amorphous SiO2/HfO2 stack with an oxide layer whose cations are 75% promethium and 25% gallium by ML-DFT-r2SCAN (remark: a learned potential made the glass; this method failed a lab check; the HfO2 is largely crystalline) => ΔVt -0.44 V
amorphous SiO2/HfO2 stack with an oxide layer whose cations are 50% phosphorus and 50% uranium by ML-DFT-r2SCAN (remark: a learned potential made the glass; this method failed a lab check; the HfO2 is largely crystalline) => ΔVt -0.45 V
a-SiO2/(Ho,Sn)Ox/a-HfO2 (interlayer with Ho:Sn = 50:50 and 3.6×10¹⁴ cations cm⁻²) by ML-DFT-r2SCAN (remark: a learned potential made the glass; this method failed a lab check; the HfO2 is largely crystalline) => ΔVt -0.18 V
amorphous SiO2/HfO2 stack with an oxide layer whose cations are 75% lanthanum and 25% aluminum by ML-DFT-r2SCAN (remark: a learned potential made the glass; this method failed a lab check; the HfO2 is largely crystalline) => ΔVt -0.51 V
amorphous SiO2/HfO2 stack with an oxide layer whose cations are 75% germanium and 25% niobium by ML-DFT-r2SCAN (remark: a learned potential made the glass; this method failed a lab check; the HfO2 is largely crystalline) => ΔVt -0.10 V
amorphous SiO2/HfO2 with an oxide layer of 75% Lu and 25% Ga by ML-DFT-r2SCAN (remark: a learned potential made the glass; this method failed a lab check; the HfO2 is largely crystalline) => ΔVt -0.17 V
amorphous SiO2/HfO2 with an oxide layer of 75% B and 25% Hg by ML-DFT-r2SCAN (remark: a learned potential made the glass; this method failed a lab check; the HfO2 is largely crystalline) => ΔVt -0.57 V
a-SiO2/protactinium oxide/a-HfO2 heterostructure by ML-DFT-r2SCAN (remark: a learned potential made the glass; this method failed a lab check; the HfO2 is largely crystalline) => ΔVt -0.21 V
amorphous SiO2/HfO2 with an oxide layer of Ge, at 10.9×10¹⁴ cations/cm² by ML-DFT-r2SCAN (remark: a learned potential made the glass; this method failed a lab check; the HfO2 is largely crystalline) => ΔVt -0.06 V
amorphous SiO2/HfO2 stack with an oxide layer whose cations are 75% boron and 25% scandium by ML-DFT-r2SCAN (remark: a learned potential made the glass; this method failed a lab check; the HfO2 is largely crystalline) => ΔVt -0.19 V
amorphous SiO2/HfO2 with an oxide layer of 75% Nb and 25% Lu by ML-DFT-r2SCAN (remark: a learned potential made the glass; this method failed a lab check; the HfO2 is largely crystalline) => ΔVt -0.10 V
amorphous SiO2/HfO2 stack with an oxide layer whose cations are 75% cesium and 25% boron by ML-DFT-r2SCAN (remark: a learned potential made the glass; this method failed a lab check; the HfO2 is largely crystalline) => ΔVt -1.95 V